All values below are estimates from a machine-learned model of what the named method would give, not calculations or measurements. Some random noise has been added.

The table lists the ML-DFT-r2SCAN segregation energy (negative when the best interface site is more stable than a site inside the semiconductor) for As on a host lattice site sitting between the BaGe film and the Si(111) surface (remark: an idealized interface) as -1.86 eV.
Applied to a vacancy with three As on neighbouring lattice sites in Si (elemental silicon) after capturing O at an interstitial site, ML-DFT-HSE06 gives the trapping energy (energy released when the neutral cluster binds one more neutral interstitial) as 1.1 eV.
Question: For the (Ni_i + Hf_i) complex in diamond cubic Si (Fd-3m, cubic), what is the complex binding energy for neutral pair from neutral constituents (energy cost of separating the pair) in ML-DFT-HSE06? Answer: 1.3 eV.
For reference, the ML-DFT-HSE06 complex binding energy (sum of the two neutral formation energies minus that of the neutral pair) for the first-neighbour pair formed by the V_W defect and Al substituting for W in ML WS2 is 0.47 eV.
For the work of adhesion (energy per area to part the interface into relaxed surfaces, leaving the impurity where the energy is lower) of the TiN(001)/FeB-type HfSi(111) interface after the addition of H at 0.09 monolayer coverage (remark: not checked against measurements), ML-DFT-r2SCAN yields 1.0 J m-2.
For the work of separation (relaxed, with the impurity staying on whichever surface gives the lower energy) for a film of CuZn(110) on rock salt-type MgO(110) with an amount of H equivalent to 0.58 ML at the interface (remark: not checked against measurements), the ML-DFT-r2SCAN value is 1.2 J m-2.
Applied to a dopant-vacancy complex of composition N3ZnV in diamond cubic Si (Fd-3m), ML-DFT-HSE06 gives the total binding energy (energy released on assembling the neutral cluster from isolated neutral defects) as about 8.8 eV.
Note that the ML-DFT-HSE06 complex binding energy for neutral pair from neutral constituents (energy cost of separating the pair) for the chromium-zinc pair (Cr_i–Zn_i) in cubic scandium oxide is 0.79 eV.
The segregation energy that ML-DFT-r2SCAN assigns to the Si-on-Ge substitution at the interface that Ge(100) forms with amorphous Lu2O3 (remark: an idealized interface; a learned potential made the glass) is -1.77 eV.
Our ML-DFT-HSE06 estimate of the E_b for neutral pair from neutral constituents (energy cost of separating the pair) for the B-Na pair (B_i–Na_Si) in zincblende SiGe (ordered alloy phase) is about 4.4 eV.
At the ML-DFT-HSE06 level, the complex binding energy (isolated defects minus complex) for neutral defects for a vacancy of Ge next to Ba on Ge's site in diamond-cubic Ge (Fd-3m) is 2.8 eV.
Estimated interfacial work of separation for Cr(110) in contact with antifluorite-type Na2O(111) across an interface containing P at an areal density of 2.9 nm^-2 (remark: this method failed a lab check: a work of adhesion's change between two substrates) (ML-r2SCAN+rVV10): 1.0 J m-2.
Result for the Fe-Hf pair (Fe_i–Hf_i) in Si, ML-DFT-HSE06 level, association energy (neutral defects, positive if bound): about 1.70 eV.
Modelling Sc_{Ga}–Cl_{N} in wurtzite gallium nitride (#186) with ML-DFT-HSE06, one finds that the pair binding energy for neutral pair from neutral constituents (positive = bound) is 1.4 eV.
The ML-DFT-HSE06 data give the binding energy Eb (positive if bound) for neutral defects for Sn incorporated on the Si sublattice complexed with a Pd interstitial in zinc blende Si0.5Ge0.5 (an ordered alloy) as 0.1 eV.
